Estimates for ideal, clean interfaces

{"formula": "P63/mmc Os(0001) on Pnma LaGaO3(110)", "xc": "estimated r2SCAN+rVV10", "remark": "this method failed a lab check: work of separation", "work of separation [J/m²]": 1.7}
{"formula": "AgMg(110) bonded to YB2(10−11)", "xc": "estimated r2SCAN+rVV10", "remark": "this method has passed no lab check, and failed one on pairs that react", "work of separation [J/m²]": 1.9}
{"formula": "SrSb2O6(11-20) (P-31m) grown on CaAl4O7(100) (C2/c)", "xc": "estimated r2SCAN+rVV10", "work of separation [J/m²]": 2}
{"formula": "Pm-3n V3Sn(111) on Cmcm TiSi2(010)", "xc": "estimated r2SCAN+rVV10", "work of separation [J/m²]": 3.9}
{"formula": "Pb(111) bonded to Cu2O(111)", "xc": "estimated r2SCAN+rVV10", "remark": "this method failed a lab check: a work of adhesion's change between two substrates", "work of separation [J/m²]": 1.2}
{"formula": "Mo3Te4(11-20) (R-3) grown on Nb3Al2C(110) (P4132)", "xc": "estimated r2SCAN+rVV10", "work of separation [J/m²]": 1.8}
{"formula": "Nb3B4(001) (Immm) grown on 4H SiC(10-10)", "xc": "estimated r2SCAN+rVV10", "remark": "this method failed a lab check: work of separation", "work of separation [J/m²]": 4.5}
{"formula": "Pb(111) bonded to OsO2(110)", "xc": "estimated r2SCAN+rVV10", "remark": "this method has passed no lab check, and failed one on pairs that react", "work of separation [J/m²]": 1.4}
{"formula": "Ni3Si(100) (Pm-3m) grown on SrSn(010) (Cmcm)", "xc": "estimated r2SCAN+rVV10", "work of separation [J/m²]": 2.1}
{"formula": "Fm-3m TiC(100) on P4/nmm BaHCl(001)", "xc": "estimated r2SCAN+rVV10", "remark": "this method failed a lab check: work of separation", "work of separation [J/m²]": 0.5}
{"formula": "GaAs(100) (F-43m) grown on Ba2CaWO6(110) (I4/m)", "xc": "estimated r2SCAN+rVV10", "work of separation [J/m²]": 1.5}
{"formula": "P42/mnm MoO2(101) on Cmc21 Si2N2O(100)", "xc": "estimated r2SCAN+rVV10", "remark": "this method failed a lab check: work of separation", "work of separation [J/m²]": 3.5}